orthorhombic BaTe$_{2}$O$_{6}$ in Cmcm, No. 63, for T = 300 K
functional: ML-r²SCAN+U
isotopically pure lattice thermal conductivity: 1.7 W/(m K)

monoclinic AlCdSbTe in P2$_{1}$/c, No. 14
functional: ML-r²SCAN+D4
mean lattice thermal conductivity with one isotope of each element at 300 K by the Boltzmann equation in r2SCAN: 4 W/(m K)

monoclinic SnAl$_{2}$Na$_{2}$S$_{6}$ in C2/m, No. 12, temperature: 300
functional: ML-r²SCAN+rVV10
mean lattice thermal conductivity with one isotope of each element at 300 K by the Boltzmann equation in r2SCAN: 3.2 W/(m K)

tetragonal Ga$_{19}$SbAs$_{20}$ in I$\bar{4}$, No. 82
functional: ML-r²SCAN+rVV10
mean lattice thermal conductivity with one isotope of each element at 300 K by the Boltzmann equation in r2SCAN: 15 W/(m K)